About these data: all values are estimated by a machine-learned model of the named method and are neither calculated nor measured. Some random noise has been added.

The ML-predicted HSE06 functional places the pairwise binding energy for Ni at a site normally held by Si paired with Ga occupying one Si site at nearest-neighbour distance in Si2N2O (Cmc21) (remark: all defects neutral) at 1.0 eV.
The predicted relaxed work of separation (cost per unit area of detaching the film, with the impurity on the more favourable face) for CoAl(110) in contact with Mo-ended Mo3Si(001) (A15 structure) across an interface containing 2.8e14 O atoms per square centimetre (remark: not checked against measurements), using ML-predicted r2SCAN, is 2.2 J/m2.
System: the interface between Ir(001) and Li2CO3(001) (zabuyelite structure) containing Mn at a coverage of 0.87 ML (remark: this method failed a lab check: a work of adhesion's change between two substrates); functional: ML-predicted r2SCAN+rVV10; relaxed work of separation (impurity left on the energetically preferred surface): 1.15 J/m².
For reference, the ML-predicted HSE06 complex binding energy (sum of the two neutral formation energies minus that of the neutral pair) for a complex of P on the Al sublattice and the Mn_La substitutional defect at nearest-neighbour separation in LaAlO3 (R-3c) is about 1.6 eV.
For the relaxed work of adhesion for Pd(111) on ZnO(10-10) (wurtzite structure) with 4.0 atoms of Mn per square nanometre trapped beneath the film (remark: not checked against measurements), the ML-predicted r2SCAN value is 1.9 J/m².
Note that the ML-predicted r2SCAN segregation energy (energy change on moving the dopant from inside the semiconductor to its most stable interface site) for a single Li interstitial in the interfacial region of Pt/Ge(001) (remark: an idealized interface) is about -1.5 eV.
The value we adopt for the ML-predicted r2SCAN segregation energy (minimum dopant energy over interface sites minus its energy within the semiconductor) of an extra Cl atom between lattice sites at the buried interface of LaCu2-covered Ge(110) (remark: an idealized interface) is about -4.7 eV.
